Properties predicted by machine learning for real and hypothetical materials:

ML-r²SCAN run on strontium pyrovanadate in P1̄ finished: energy separation between the two lowest conduction bands = 0.02 eV
ML-r²SCAN run on Ca₂IrPt₃Tl₄ in P4̄m2 finished: incompressibility K = 90 GPa
ML-r²SCAN run on AuCo₈ in I4/mmm finished: interband part of Im ε(ω) at a photon energy of 0.5 eV = 77
ML-r2SCAN+rVV10 run on Sr3LaY3Sb8 in R-3m finished: interband part of Im ε(ω) at a photon energy of 2 eV = 8.0
ML-r2SCAN+rVV10 run on SiS₂(110)/Ba₄Sb₂O(001) junction finished: interface dipole potential step ΔV = -0.03 eV
ML-r2SCAN+rVV10 shifted to the HSE06 gap run on SnIBr in P3m1 finished: direct-transition absorption onset at α = 1 × 10⁴ cm⁻¹ = 2.79 eV
ML-r2SCAN+rVV10 run on melt-quenched amorphous Te₃₈Se₃₇Sb₂₅ (remark: a learned potential made the glass) finished: average bond length = 2.727 Å
ML-r²SCAN run on BIrSr in C2/m finished: theoretical density = 8.02 g/cc
ML-r2SCAN with HSE06 band edges run on ScB₂ on top of Si(110), with Se segregation (remark: this method failed a lab check) finished: hole injection barrier = 0.76 eV
ML-r²SCAN run on Ag₂In₆PdSc₂Zn in Pmm2 finished: lowest plasmon energy = 11.8 eV
ML-HSE run on CaHg₂O₂ in Cmc2₁ finished: n = 2.41
ML-r2SCAN+rVV10 run on TlHgSnBr5 in I-4 finished: Θ_D from the first moment of the phonon DOS = 150 K
ML-r²SCAN run on C₂GaMo₄Se in P6̄m2 finished: volume per atom = 13.6 Å^3/atom
ML-r2SCAN and r2SCAN+rVV10 run on In₂MgS₂Se₂ in I4̄ finished: sub-bandgap reflectance = 0.160
ML-r2SCAN+U run on Cu2IrCrO4 in P-3m1 finished: maximum spin moment within an atomic sphere = 2.50 μB
ML-r²SCAN run on CrGa₄La in P6/mmm finished: Debye temperature = 338 K
ML-r2SCAN+U shifted to the HSE06 gap run on FeGeO₆Ta in P4₂nm finished: ordinary refractive index at 589 nm = 2.18
ML-r²SCAN run on CaZrGe2O7 in C2, at 300 K finished: median phonon scattering time for heat-carrying modes = 1.06 ps
ML-r²SCAN run on Nb₂Si in Cmcm (remark: probably metallic, and in good metals electrons carry most of the heat) finished: lower limit of lattice thermal conductivity = 1.17 W/m-K
ML-r2SCAN+U run on Cr₄F₂₀FeMn₃ in P1̄ finished: m*_DOS,h = 12.7 m_e
ML-r²SCAN run on HfLiGe in P63/mmc finished: unscreened free-electron (Drude) plasma energy = 4.02 eV
ML-r²SCAN run on CuRh2 in P4/nmm finished: interband part of Im ε(ω) at a photon energy of 1.5 eV = 42.5
ML-r2SCAN+rVV10 shifted to the HSE06 gap run on potassium μ-oxo-bis(pentachlororuthenate(IV)) in I4/mmm finished: predicted onset energy in excess of the band gap E_g = 0.096 eV
ML-r²SCAN run on Cu₃Ga₂Sn in P3̄m1 finished: product of resistivity and electron mean free path along the most favourable axis = 8.9 ×10⁻¹⁶ Ω m²